ML-r2SCAN+rVV10 predicts that Nb$_2$BiSe (P2$_1$/c) has a highest plasma frequency ω$_p$ in any direction of 2.60 eV. ML-r2SCAN gives HfPdRhZn (P-4m2) a highest plasma frequency ω$_p$ in any direction of 6.96 eV. ML-r2SCAN predicts that Ca$_2$Mn$_4$Fe$_3$Co$_8$Ir$_2$ (Pm) has a highest plasma frequency ω$_p$ in any direction of 3.36 eV. ML-r2SCAN gives SrZnGe$_3$ (Cmcm) a highest plasma frequency ω$_p$ in any direction of 7.08 eV. ML-r2SCAN gives Ta2Nb5Pd6 (R-3m) a highest plasma frequency ω$_p$ in any direction of 4.14 eV. ML-r2SCAN+rVV10 gives Sr8NiAs5 (I-4) a highest plasma frequency ω$_p$ in any direction of 0.90 eV. ML-r2SCAN predicts that Mg$_8$CuAg$_2$ (C2/m) has a highest plasma frequency ω$_p$ in any direction of 6.79 eV. ML-r2SCAN gives Cu$_2$RhIrP$_2$O$_2$ (P$\bar{4}$m2) a highest plasma frequency ω$_p$ in any direction of 4.18 eV.